These calculated values have been blurred a little, so none is exact.

Method: approximate PBE0; property: pair binding energy ((Y_Al-Y_Al) (q = 0) from Y_Al (q = 0) + Y_Al (q = 0), energy cost of separating the pair); structure: Y on Al's site next to Y on Al's site in wurtzite AlN (P63mc); value: -0.27 eV.
The approximate r2SCAN with HSE06 band edges prediction for the electron injection barrier of the TiPt3/SiGe(110) interface (remark: this method failed its lab check) is 0.75 eV.
Checked the approximate r2SCAN (VASP, relaxed) shift in the Schottky barrier for electrons for the carbon impurity in an open-volume site of an amorphous Ti0.50(Si,Ge)0.50 contact film on Si0.5Ge0.5 (site 2, empty coordination shell, sample 21) and got 0.1 eV.
Note that the approximate r2SCAN+rVV10 work per unit area to separate the interface into two free surfaces for tetragonal PdSe(110) with an orthorhombic CaBr2(100) overlayer is about 0.33 J m-2.
For C on Si's site next to interstitial Na in α-quartz SiO2 (P3221) (remark: the host may rearrange around C_Si–Na_i(-1); C_Si–Na_i can rearrange into a lower defect; the host may rearrange around Na_i(-1)), we find the approximate r2SCAN pair binding energy ((C_Si-Na_i) (q = -1) from C_Si (q = 0) + Na_i (q = -1), energy cost of separating the pair) to be about 1.7 eV.
If approximate r2SCAN+rVV10 with HSE06 band edges is used for ZrNI/MoSe2 bilayer (remark: this method failed a lab check: barrier for holes), the resulting E_v(MoSe2) - E_v(ZrNI) is -0.5 eV.
What does approximate r2SCAN give for the impurity segregation energy (interface minus bulk GaAs) of interfacial H_i in GaAs/Ge(001) (2D concentration of 0.78×10¹⁴ atoms per cm²) (remark: another sort of site lies lower)? -0.6 eV.
What does approximate r2SCAN give for the energy of the lowest-lying structure found with net charge +3 and pair distance 3.73 Å, referenced to the closest pair of F on N's site next to Si on Ga's site in wurtzite GaN (P63mc)? -0.66 eV.
[approximate r2SCAN] The impurity segregation energy (interface minus bulk In0.25Ga0.75As) for sulfur substituted for arsenic at the interface of In0.25Ga0.75As grown on GaAs(001) (2D concentration of 0.78×10¹⁴ atoms per cm²) is about 0.06 eV.
The approximate r2SCAN+rVV10 with HSE06 band edges functional places the electron injection barrier for the Si3N4(0001) (α-silicon nitride structure)–CuAu(101) interface at 4.1 eV.
The metastable acceptor level (-1/0) above E_v obtained with approximate r2SCAN for aluminum-site germanium adjacent to aluminum-site calcium in wurtzite aluminium nitride is 4.5 eV.
